{"formula": "Pt(001) on BaO(001) (rock salt structure)", "xc": "ML-r²SCAN+rVV10", "equilibrium interfacial distance d0 [Å]": 2.4}
{"formula": "RuAl(110) bonded to SnO2-terminated BaSnO3(001)", "xc": "ML-r²SCAN+rVV10", "equilibrium interfacial distance d0 [Å]": 1.8}
{"formula": "Ga(010) on WSi2(001) (molybdenum disilicide structure)", "xc": "ML-r²SCAN+rVV10", "equilibrium interfacial distance d0 [Å]": 1.9}
{"formula": "Pd(001) bonded to YTaO4(010)", "xc": "ML-r²SCAN+rVV10", "equilibrium interfacial distance d0 [Å]": 2.0}
{"formula": "Be(0001) bonded to B-terminated TiB2(0001)", "xc": "ML-r²SCAN+rVV10", "equilibrium interfacial distance d0 [Å]": 1.6}
{"formula": "Nb(110) bonded to Ti-terminated TiB2(0001)", "xc": "ML-r²SCAN+rVV10", "equilibrium interfacial distance d0 [Å]": 2.5}
{"formula": "RuAl(110) bonded to Pd-terminated PdCoO2(0001)", "xc": "ML-r²SCAN+rVV10", "equilibrium interfacial distance d0 [Å]": 2.2}
{"formula": "Ni(001) bonded to TiB(210)", "xc": "ML-r²SCAN+rVV10", "equilibrium interfacial distance d0 [Å]": 1.4}
{"formula": "Os(0001) bonded to KTaO3(110)", "xc": "ML-r²SCAN+rVV10", "equilibrium interfacial distance d0 [Å]": 1.8}
{"formula": "NiAl(110) bonded to CoO-terminated PtCoO2(01−11)", "xc": "ML-r²SCAN+rVV10", "equilibrium interfacial distance d0 [Å]": 1.6}
{"formula": "Mo(110) on Pd2Si(10−11) (Fe2P structure)", "xc": "ML-r²SCAN+rVV10", "equilibrium interfacial distance d0 [Å]": 1.9}
{"formula": "Co(0001) bonded to Ti2N(101)", "xc": "ML-r²SCAN+rVV10", "equilibrium interfacial distance d0 [Å]": 1.8}
{"formula": "Mo(110) bonded to Ta-terminated ε-TaN-structured TaN(0001)", "xc": "ML-r²SCAN+rVV10", "equilibrium interfacial distance d0 [Å]": 2.2}
{"formula": "Pt(001) bonded to OsB2(110)", "xc": "ML-r²SCAN+rVV10", "equilibrium interfacial distance d0 [Å]": 1.7}
{"formula": "CuZn(110) bonded to BaSO4(001)", "xc": "ML-r²SCAN+rVV10", "equilibrium interfacial distance d0 [Å]": 2.3}
{"formula": "CuAu(101) bonded to YAlO3(100)", "xc": "ML-r²SCAN+rVV10", "equilibrium interfacial distance d0 [Å]": 2.1}